Estimates for ideal, clean interfaces

orthorhombic PdGe (011)/hexagonal MoN (10-11) interface by ML-predicted r2SCAN+rVV10 → work of separation 2.37 J/m²